Recall: the ML-estimated longitudinal sound velocity of Cu2Ga0.02Ge0.98Se3 is 3964 m/s.
Recall: the ML-estimated band-gap energy of Mg2SrSe4 is 1.55 eV.
Recall: the ML-estimated volume per atom of PtC4I2O2 is 23 Å³ per atom.
Recall: the ML-estimated Debye temperature of TbRh2B2Ga is 398 kelvins.
Recall: the ML-estimated band-gap energy of BiY7O12 is 3.87 eV.